Approximate values: calculated results with some random noise added.

For a system consisting of a Σ5(310) Mo GB with C_Mo at the compressed site, the approximate LDA (VASP, on a learned potential's structure) segregation energy per point defect is about -3.09 eV.
What does approximate HSE06 give for the segregation energy from bulk Si0.75Ge0.25 of the Si0.75Ge0.25/Si(110) interface containing Cl interstitials (1.19×10¹⁴ cm⁻²) (remark: the alloy is an ordered stand-in)? about 0.0 eV.
System: a solid solution of phosphorus in platinum at a temperature of 800 K; functional: approximate r2SCAN; ΔG_seg at grain boundaries: -1.50 eV.
For the n-type Schottky barrier for the interface between GdB2 and GaN(10-10) (remark: this method failed its lab check; 4f levels left out), the approximate r²SCAN with HSE06 band edges value is 0.82 eV.
[approximate HSE06] The charge-state transition level (0/2-) referenced to the VBM for the N_O–Al_Zr center in monoclinic ZrO2 (#14) (remark: the host may rearrange around Al_Zr–N_O(0)) is 2.59 eV.
